Machine-learning estimates, not calculations

Formula  Method  Remark  Work of separation W_sep [J/m2]
LaCd(110)/MoN(10-11) interface  ML-estimated r²SCAN+rVV10  -  2.7
SrTl(111)/cubic C(111) interface  ML-estimated r²SCAN+rVV10  this method failed a lab check: work of separation  2.4
YSe(100)/TiO(201) interface  ML-estimated r²SCAN+rVV10  -  1.8
Ti5Si4(100)/RbDyS2(0001) interface  ML-estimated r²SCAN+rVV10  this method failed a lab check: work of separation  0.4
Os(0001)/Ti3AlC(110) interface  ML-estimated r²SCAN+rVV10  -  5.1
CoSn2(110)/Bi2MoO6(110) interface  ML-estimated r²SCAN+rVV10  this method failed a lab check: work of separation  0.8
YIr2(110)/WSi2(101) interface  ML-estimated r²SCAN+rVV10  -  4.3
LiF(100)/PtGeSe(010) interface  ML-estimated r²SCAN+rVV10  -  0.3
MgAg(100)/AlN(11-20) interface  ML-estimated r²SCAN+rVV10  this method failed a lab check: work of separation  1.7
SiTe2(01-11)/Ti5Te4(110) interface  ML-estimated r²SCAN+rVV10  -  0.9
P-31m Ta2N(10-10) on P4/nmm ZrSiSe(001)  ML-estimated r²SCAN+rVV10  -  2.4
P63/mmc Mg(0001) on Cmc21 BaMgF4(010)  ML-estimated r²SCAN+rVV10  this method failed a lab check: work of separation  0.3